Estimated by a model fitted to DFT

formula; functional; remark; work of separation [J/m²]
Pm-3m HoRh(100) on P2/c MgWO4(010); ML-predicted r2SCAN+rVV10; this method failed a lab check: work of separation; 1.94